{"compound": "amorphous Al52Hf34As7La7 oxide", "method": "ML-r2SCAN+rVV10", "remark": "a learned potential made the glass", "formation energy [eV/atom]": -3.34}
{"compound": "Ga0.78Zr0.22Ox glass", "method": "ML-r2SCAN+rVV10", "remark": "a learned potential made the glass", "formation energy [eV/atom]": -2.40}
{"compound": "amorphous Si95Fe5 oxynitride with 91% N", "method": "ML-r2SCAN+rVV10", "remark": "a learned potential made the glass", "formation energy [eV/atom]": -1.20}
{"compound": "S0.64As0.18Ge0.18 glass", "method": "ML-r2SCAN+rVV10", "remark": "a learned potential made the glass", "formation energy [eV/atom]": -0.19}